ML-r²SCAN predicts that intermetallic Ca₃MgBa₂ (P4/mmm, No. 123) has a C_abs/V of a small sphere in water (700–1350 nm) of 7.51 μm²/μm³.
ML-r²SCAN gives Ca₃TaGe₁₀Rh₅ (P6₃/mmc, No. 194) a C_abs/V of a small sphere in water (700–1350 nm) of 4.95 μm²/μm³.